- Pt₂Ni₆Ho₃(110) surface [Im3̄m]: ML-RPBE energy of hydrogen adsorption with the revised Perdew–Burke–Ernzerhof (RPBE) functional -0.89 eV